Task: estimate the ML-r2SCAN meta-GGA result for Hf₂₄ScGe₁₅ (Imm2, no. 44).
Answer: shear modulus 86 GPa

Q: What does ML-r2SCAN with HSE06 band edges give for Sb on AlN(000-1) (remark: this method failed a lab check)?
A: The electron barrier is 2.9 eV.

Q: What does ML-r2SCAN meta-GGA give for Sr3Al3Ge2 (Cmcm)?
A: The estimated band gap is 0.0 eV.

Task: estimate the ML-r2SCAN meta-GGA result for BaCd(SeO₃)₂ (Pnma, no. 62).
Answer: bulk modulus 47 GPa

Task: estimate the ML-r2SCAN meta-GGA result for the (100) surface of Rb₂Mn₆O₁₃ (C2/m, no. 12).
Answer: ionization potential 3.2 eV

Task: estimate the ML-r2SCAN+rVV10 result for Rh(111) on Nb2C(01−11) (anti-CdI2 structure) (remark: this method failed a lab check).
Answer: work of separation 4.8 J/m²

Task: estimate the ML-r2SCAN+rVV10 with HSE06 band edges result for the NbAs (001) (I4₁md)/LaAlO₃ (011̄2) (R3̄c) interface (remark: this method failed a lab check).
Answer: electron barrier 2.0 eV

Task: estimate the ML-r2SCAN+rVV10 result for the Ag (100)/ML SnSe₂ contact.
Answer: unrelaxed work of separation 1.1 J/m²

Task: estimate the ML-r2SCAN meta-GGA result for Al and La on each other's sites in La₁₄ScAlN₁₆ (I4̄m2, no. 119) (charge: 0).
Answer: energy to exchange two nearby atoms 2.4 eV

Q: What does ML-r2SCAN meta-GGA give for the (011̄2) surface of Y₃Mn₂Ir₇ (R3̄m, no. 166)?
A: The work function is 4.0 eV.

Q: What does ML-r2SCAN+rVV10 give for a-HfO₂–La₂O₃–Al₂O₃ (75.8 mol% HfO₂, 17.4 mol% La₂O₃, 6.8 mol% Al₂O₃) (remark: a learned potential made the glass)?
A: The formation energy is -3.7 eV/atom.

Q: What does ML-HSE06+SOC give for In0.6875Al0.3125As0.75P0.25/In0.4375Al0.5625As on In0.5Ga0.5As(001) (remark: this method failed a lab check)?
A: The hole barrier from the first layer into the second is 0.1 eV.

Q: What does ML-r2SCAN meta-GGA give for Nb₈AlC₄ (C2/m, no. 12)?
A: The energy of formation is -0.5 eV per atom.

Task: estimate the ML-HSE06 hybrid DFT result for amorphous Ge13Ga12Te62S13 (remark: a learned potential made the glass).
Answer: estimated gap without tail states 1.4 eV

Q: What does ML-r2SCAN+rVV10 give for a-Ge₅₀Sb₁₈Se₃₂ (at.%) (remark: a learned potential made the glass)?
A: The Young's modulus is 40 GPa.

Task: estimate the ML-r2SCAN+rVV10 result for Lu₃AgO (I4/mcm, no. 140).
Answer: bulk modulus 99 GPa

Q: What does ML-r2SCAN with hybrid band edges give for the Si₀.₇Hf₀.₃O₂–GaN interface (remark: a learned potential made the glass; this method failed a lab check)?
A: The electron barrier is 3.5 eV.

Q: What does ML-r2SCAN+rVV10 give for Os(0001) on ZrSi2(001) (C49 structure) (remark: this method failed a lab check)?
A: The work of separation is 4.3 J/m².

Q: What does ML-r2SCAN+rVV10 give for the TaN (101̄1) (ε-TaN type)–La (111) interface (remark: this method failed a lab check)?
A: The work of separation is 3.0 J/m².

Task: estimate the ML-r2SCAN meta-GGA result for Cu₃Sc₄O₈ (R3̄m, no. 166).
Answer: bulk modulus 144 GPa

Q: What does ML-r2SCAN meta-GGA give for an amorphous SiO₂/HfO₂ gate stack with 75% U–25% Al oxide dipole layer (remark: a learned potential made the glass; this method failed a lab check; the HfO2 is largely crystalline)?
A: The threshold shift is -0.12 V.

Q: What does ML-HSE06 hybrid DFT give for Na3VO4 (I-42m)?
A: The electronic permittivity is 2.5.

Task: estimate the ML-r2SCAN meta-GGA result for YGa₃N₄ (P6₃/mmc, no. 194).
Answer: hole mass 1.3 m_e

Task: estimate the ML-r2SCAN meta-GGA result for DyMn₂B₆ (Immm, no. 71) (remark: 4f levels left out).
Answer: estimated band gap 0.0 eV